Surrogate-model predictions

zinc-blende GaP (F-43m), Se on P's site next to interstitial N
functional: ML-estimated HSE06
remark: shallow levels aren't counted
E(0/+) - E_VBM: 0.41 eV

Si, Cl–Ru defect pair (Cl(i)–Ru(Si))
functional: ML-predicted HSE06
binding energy of the complex ((Ru(Si)–Cl(i)) (q = -1) from Ru(Si) (q = -1) + Cl(i) (q = 0), energy cost of separating the pair): 1.43 eV

α-quartz SiO2, K–Sn defect pair (K(i)–Sn(Si))
functional: ML-estimated HSE06
binding energy of the complex ((Sn(Si)–K(i)) (q = +1) from Sn(Si) (q = 0) + K(i) (q = +1), energy cost of separating the pair): 0.22 eV

corundum Al2O3, Mn hopping between interstitial positions, 2+ charge state
functional: surrogate r2SCAN
migration barrier: 3.53 eV

WS2 (P63/mmc), Zr migration by the interstitial mechanism, bulk 2H, charge 0
functional: ML-estimated r2SCAN
migration barrier: 1.56 eV

ordered zinc blende Si0.5Ge0.5, Ni hopping between interstitial positions, 1+ charge state
functional: ML-predicted r2SCAN
migration barrier: 0.28 eV

hexagonal La2O3, O–C defect pair (O(i)–C(O))
functional: estimated HSE06
binding energy of the complex (E_F at the CBM, energy cost of separating the pair): -0.26 eV

HfO2 (Pca21), Cu on Hf's site next to Y on Hf's site
functional: estimated HSE06
binding energy of the complex ((Cu(Hf)–Y(Hf)) (q = -1) from Cu(Hf) (q = 0) + Y(Hf) (q = -1), energy cost of separating the pair): 0.67 eV